Output of a DFT surrogate for materials that may not exist (not calculations).

Calculations on Cu₂TaO₄ (No. 14) with ML-DFT (r2SCAN) yield an ion-clamped dielectric constant of 7.2.

With ML-r2SCAN+rVV10, we obtain for a (101)-oriented surface of Pb₃In₂Te₆ (No. 12) an ionisation energy of 5.0 eV.

With ML-r2SCAN with HSE06 band edges, we obtain for a film of VSn₂ on ZnO(0001) (remark: this method failed a lab check) an electron injection barrier of -0.6 eV.

With ML-r2SCAN+U, we obtain for MgTi2O4 (Imm2) an estimated band-gap energy of 1.0 eV.

Calculations on GeC (Fm-3m) with ML-r2SCAN, quasi-harmonic to first order yield an αV/3 at 300 K (r2SCAN) of 10 ppm/K.

Calculations on Y₆Zr₃In₁₀Ag₂ (No. 1) with ML-DFT (r2SCAN) yield an elastic shear modulus of 38 GPa.

Calculations on ScGe on InP(001) with ML-r2SCAN with HSE06 band edges (remark: this method failed a lab check) yield an electron injection barrier of 0.2 eV.

With ML-DFT (r2SCAN), we obtain for neutral Va(O) in K₃InV₂O₈ (No. 164) (O-rich conditions) an E_f of 4.8 eV.

Calculations on a (20-1)-oriented surface of Si₅Se₆ (No. 12) with ML-r2SCAN+rVV10 yield a γ_surf of 0.2 J/m2.

Calculations on YAlO₃(100) (orthorhombic perovskite type) covered by Ga(010) with ML-r2SCAN+rVV10 with HSE06 band edges yield an electron injection barrier of 3.1 eV.

Calculations on RaVCrNiAtO10 (C2) (at 300 K) with ML-r2SCAN+U yield an isotope-pure lattice thermal conductivity (LTC) of 1.8 W/(m·K).

Calculations on a dilute Pt solute in Rh (Fm-3m) with ML-DFT (r2SCAN) yield a heat of solution with respect to the pure elemental solute of -0.1 eV.

With ML-r2SCAN+rVV10, we obtain for Tl₂YInCl₆ (No. 146) an elastic shear modulus of 5 GPa.

Calculations on amorphous silicon hafnium oxynitride (Si₀.₈Hf₀.₂O₀.₅₄₅N₀.₉₇) with ML-DFT (r2SCAN) (remark: a learned potential made the glass) yield a DC dielectric constant of 10.

With ML-r2SCAN with HSE06's shift, we obtain for amorphous aluminum scandium oxynitride (Al₀.₇₂Sc₀.₂₈O₀.₇₀₄N₀.₅₃₁) (remark: a learned potential made the glass; this method failed a lab check) an estimated Tauc optical gap of 4.2 eV.

Calculations on SiN (No. 12) with ML-r2SCAN+D4 yield an estimated band-gap energy of 2.0 eV.